ML-r²SCAN predicts that a-Ge16Sb14Se70 (remark: a learned potential made the glass) has a zero-frequency dielectric constant of 12.
ML-r2SCANh gives monoclinic Cu2ZnSiSe3S (space group Cm) an ion-clamped dielectric constant of 7.0.
ML-r2SCAN+rVV10 gives amorphous La0.79Si0.21O1.23N0.25 (remark: a learned potential made the glass) a Young's modulus of 80 GPa.
ML-r²SCAN gives the (100) facet of cubic manganese rhodium boride (Mn2Rh6B) (space group Fm-3m) an O adsorption energy (r2SCAN) of -0.4 eV.
ML-r2SCAN with hybrid band edges predicts that amorphous Si0.8Tm0.2O1.9 on monolayer WSe2 (remark: a learned potential made the glass; this method failed a lab check; 4f levels left out) has an electron tunneling barrier of 2.0 eV.
ML-r2SCAN+rVV10 gives orthorhombic Cr2SiCO10 (space group Pmn2_1) a bulk modulus of 23 GPa.
ML-r²SCAN predicts that the neutral V_N defect in rhombohedral zinc molybdenum nitride (Zn3Mo2N4) (space group R-3m) (under nitrogen-rich conditions) has a formation energy of 1.2 eV.
ML-r2SCAN+rVV10 predicts that hexagonal potassium cadmium telluride (K6CdTe4) (space group P6_3mc) has a shear modulus μ of 7 GPa.